All results below come from a machine-learned surrogate that estimates what the named method would give; none is a calculation or measurement. Some random noise has been added.

ML-estimated r2SCAN predicts the bulk-to-interface segregation energy for a substitutional Al atom at the interface of Ca on Si(111) (remark: an idealized interface) to be about -1.11 eV.
For substitutional Zr on the B site and N at an interstitial site side by side in zinc-blende BAs, the pair dissociation energy (energy needed to split the neutral pair into isolated neutral defects) expected from ML-estimated HSE06 is about 2.3 eV.
Evaluating the binding energy (cost of moving the two defects far apart, all species neutral) for Te substituting for Si immediately neighbouring the Co_i defect in silicon with ML-estimated HSE06 gives 0.0 eV.
The segregation energy (negative when the best interface site is more stable than a site inside the semiconductor) obtained with ML-estimated r2SCAN for a substitutional Al atom in the interfacial region of WB2 (relaxed from COD 1510852)/Si(111) (remark: an idealized interface) is about -1.5 eV.
ML-estimated r2SCAN | one Co atom in an interstitial position at the Si(001) face beneath a layer of Bi (remark: an idealized interface) | best-site segregation energy (interface minus semiconductor interior) | about -0.9 eV
Within the ML-estimated r2SCAN approximation, the interface segregation energy for the amorphous HfSiO4/Si(001) heterointerface hosting an extra Mo atom between lattice sites (remark: an idealized interface; a learned potential made the glass) takes the value about 0.8 eV.
